Predictions of a model fitted to DFT for known or invented materials (not simulated directly)

[ML-r²SCAN] Ba₂As₄Pt₃Au (P3̄m1, #164): electron-phonon resistivity at 300 K = 50 μΩ cm
[ML-r2SCAN with HSE06 band edges] Sr₇Hf(BO₃)₆ (R3̄, #148), Nb_Hf defect (remark: further charges may be stable): transition level ε(+/0) measured from the VBM = 3.26 eV
[ML-r²SCAN] Ti₅RhZn₆ (Pmmm, #47): estimated E_gap = 0.00 eV
[ML-r2SCAN+rVV10] PaS₂Cl₂ (C2/m, #12) (remark: without LO-TO splitting): highest-frequency Γ mode without LO–TO splitting = 516 cm-1
[ML-r2SCAN+rVV10 with HSE06 band edges] SnO (001) covered by Mg₂Ge (111), fit 2: VBO (Mg₂Ge relative to SnO) = 0.44 eV
[ML-r2SCAN+rVV10 with HSE06 band edges] interface between NiAl (110) and ZnO (101̄0): φBn = -0.05 eV
[ML-r²SCAN] amorphous 33.3Al₂O₃-60SiO₂-6.7TiO₂ (mol%) (remark: a learned potential made the glass): estimated band gap including tail states = 3.32 eV
[ML-r2SCAN+rVV10 with HSE06 band edges] GaAs (111)B covered by 6H SiC (101̄0): VBO (SiC relative to GaAs) = -1.06 eV